Surrogate-model predictions (not first-principles results):

Formula & Space group & Theory & Result \\
\hline
CuAu(101) in contact with tetragonal zirconia-type ZrO$_{2}$(001) & - & ML-r2SCAN+rVV10 with HSE06 band edges & Schottky barrier height for electrons 1.33 eV \\
Sc$_{4}$Ir$_{7}$Al$_{6}$ & No. 229 & ML-DFT (r2SCAN) & α$_{V}$/3 at 300 K 8.4 ppm/°C \\
FeCo$_{14}$Pt & No. 38 & ML-DFT (r2SCAN) & Drude plasma energy ħΩ_p 5.53 eV \\
Ga$_{15}$Ac & No. 221 & ML-DFT (r2SCAN) & α$_{V}$/3 at 300 K 24.0 ppm/°C \\